Learned estimates of DFT results (not first-principles results)

[ML-r²SCAN with HSE06 band edges] Ge (110) contacted by HfOs (remark: this method failed a lab check): electron barrier = 0.43 eV